Surrogate-model predictions

ML-estimated r2SCAN+rVV10 gives I4/mmm In(101) on Pm-3m KMgF3(100) (remark: this method failed a lab check: work of separation) a work of separation of 0.25 J/m².

ML-estimated r2SCAN+rVV10 predicts that CoCr<sub>2</sub>O<sub>4</sub> (100) on top of MgO (100) has a work of separation of 1.32 J/m².

ML-estimated r2SCAN+rVV10 predicts that I-42d ZnSnP2(100) on P21/m HfSe3(001) has a work of separation of 0.19 J/m².

ML-estimated r2SCAN+rVV10 predicts that P6222 TaGe2(0001) on P63/mmc CuS(0001) has a work of separation of 1.77 J/m².

ML-estimated r2SCAN+rVV10 predicts that HfSi (210) on top of LaCu<sub>2</sub> (0001) has a work of separation of 2.65 J/m².

ML-estimated r2SCAN+rVV10 gives P63/mmc Be(10-10) on Fm-3m ZrO2(111) (remark: this method failed a lab check: work of separation) a work of separation of 1.02 J/m².

ML-estimated r2SCAN+rVV10 predicts that FePt (101) on top of Fe (110) has a work of separation of 4.54 J/m².

ML-estimated r2SCAN+rVV10 gives P-3m1 La2O2S(0001) on P-3m1 La2O3(01-11) a work of separation of 1.4 J/m².

ML-estimated r2SCAN+rVV10 predicts that NbGe<sub>2</sub> (10-10) on top of Au (110) has a work of separation of 2.63 J/m².

ML-estimated r2SCAN+rVV10 gives P42/mmc PtS(101) on P-3m1 Pr2O2S(0001) a work of separation of 0.93 J/m².

ML-estimated r2SCAN+rVV10 predicts that Sc (0001)/MoB<sub>2</sub> (01−12) (remark: this method has passed no lab check, and failed one on pairs that react) has a work of separation of 4.16 J/m².

ML-estimated r2SCAN+rVV10 gives NdS (100) on top of ZnSb<sub>2</sub>O<sub>6</sub> (100) (remark: this method failed a lab check: work of separation) a work of separation of 2.55 J/m².

ML-estimated r2SCAN+rVV10 predicts that TiGe<sub>2</sub> (010) on top of Pd<sub>3</sub>Sn (111) has a work of separation of 2.64 J/m².

ML-estimated r2SCAN+rVV10 gives DyH<sub>2</sub> (111) on top of AgCu<sub>2</sub>PS<sub>4</sub> (010) (remark: this method failed a lab check: work of separation) a work of separation of 1.6 J/m².

ML-estimated r2SCAN+rVV10 gives I4/mcm Ta2Si(211) on P-6m2 LiPd(0001) a work of separation of 3.72 J/m².

ML-estimated r2SCAN+rVV10 gives NiB (110) on top of orthorhombic BaTiO<sub>3</sub> (100) (remark: this method failed a lab check: work of separation) a work of separation of 1.71 J/m².

ML-estimated r2SCAN+rVV10 gives Fm-3m HfB12(110) on Fm-3m YB12(110) a work of separation of 6.36 J/m².

ML-estimated r2SCAN+rVV10 predicts that Pd<sub>2</sub>Si (11-21) on top of PbO (100) (remark: this method failed a lab check: work of separation) has a work of separation of 0.67 J/m².

ML-estimated r2SCAN+rVV10 gives Ag<sub>2</sub>GeO<sub>3</sub> (010) on top of PbO (100) a work of separation of 0.62 J/m².

ML-estimated r2SCAN+rVV10 predicts that ZrRh<sub>3</sub> (110) on top of Bi<sub>2</sub>TeO<sub>5</sub> (100) (remark: this method failed a lab check: work of separation) has a work of separation of 1.72 J/m².

ML-estimated r2SCAN+rVV10 predicts that BaCO<sub>3</sub> (001) on top of ZrS<sub>3</sub> (001) has a work of separation of 0.3 J/m².

ML-estimated r2SCAN+rVV10 predicts that Ni (110) on top of RbSmO<sub>2</sub> (10-14) (remark: this method failed a lab check: work of separation) has a work of separation of 1.53 J/m².

ML-estimated r2SCAN+rVV10 predicts that tetragonal MoO<sub>2</sub> (101) on top of LaInO<sub>3</sub> (110) (remark: this method failed a lab check: work of separation) has a work of separation of 2.16 J/m².

ML-estimated r2SCAN+rVV10 gives Mo<sub>2</sub>C (010) on top of Te<sub>2</sub>O<sub>5</sub> (001) (remark: this method failed a lab check: work of separation) a work of separation of 2.31 J/m².

ML-estimated r2SCAN+rVV10 predicts that Pa-3 RuS2(100) on Fd-3m MgIn2S4(100) has a work of separation of 0.62 J/m².

ML-estimated r2SCAN+rVV10 predicts that ThNi<sub>2</sub> (0001) on top of Xe (110) (remark: this method failed a lab check: work of separation) has a work of separation of 0.26 J/m².

ML-estimated r2SCAN+rVV10 gives CaCO<sub>3</sub> (10-14) on top of BeO (11-20) a work of separation of 0.96 J/m².

ML-estimated r2SCAN+rVV10 predicts that SrO<sub>2</sub> (001) on top of SiO<sub>2</sub> (001) (P4<sub>1</sub>2<sub>1</sub>2) has a work of separation of 1.64 J/m².

ML-estimated r2SCAN+rVV10 gives VRh<sub>3</sub> (110) on top of Cu<sub>3</sub>VS<sub>4</sub> (110) (remark: this method failed a lab check: work of separation) a work of separation of 2.85 J/m².

ML-estimated r2SCAN+rVV10 predicts that ZrTe (11-20) on top of AuZn (110) has a work of separation of 1.65 J/m².

ML-estimated r2SCAN+rVV10 predicts that P63/mmc Nd(0001) on R-3m GaGeTe(0001) (remark: this method failed a lab check: work of separation) has a work of separation of 1.1 J/m².

ML-estimated r2SCAN+rVV10 gives Ta<sub>5</sub>Si<sub>3</sub> (110) on top of Mo<sub>5</sub>Ge<sub>3</sub> (110) a work of separation of 5.49 J/m².